Surrogate-model predictions

We ran ML-HSE06 on the nearest-neighbour configuration of a single As atom replacing Ga and the Y-on-Ga substitution in cubic GaAs and found that its binding energy with pair and constituents neutral is 0.2 eV.
When the 1NN complex of Al on the W sublattice with a single Mo atom replacing W in bulk 2H-WSe2 is calculated with ML-estimated HSE06, the stabilization energy of the pair in Al_W(-1) + Mo_W(0) → Al_W–Mo_W(-1) is -0.11 eV.
When a complex of Cl on the S site and a N atom at an interstitial site in bulk 2H-MoS2 is calculated with estimated HSE06, the binding energy (positive if they attract) (between neutral defects) is 0.95 eV.
We ran surrogate HSE06 on the Al_Ga-Sr_Ga complex in zinc-blende GaP [F-43m] (remark: shallow levels aren't counted) and found that its ε(0/-1) − E_V is 0.29 eV.